Surrogate-model predictions

Formula	Symmetry	System	Method	Remark	Result
baddeleyite-type HfO2	-	Ba on Hf's site next to Sr on Hf's site	surrogate HSE06	shallow levels aren't counted	ε(-2/-4) − E_V 2.27 eV
BN	F-43m	complex of the N monovacancy and Mn occupying one B site at nearest-neighbour separation	ML-estimated HSE06	shallow levels aren't counted	(-1/-2) level measured from the valence band maximum 5.16 eV
Hf0.5Zr0.5O2 in hafnia's polar orthorhombic form, with Hf and Zr in alternate (001) planes	-	La_Zr-V_Zr complex	surrogate HSE06	shallow levels aren't counted	transition level for +1/0 relative to the VBM 0.74 eV
cubic Y2O3	Ia-3	nearest-neighbor pair of Na on the Y site and N replacing an O atom	estimated HSE06	shallow levels aren't counted	transition level above valence band (+1/0) 2.1 eV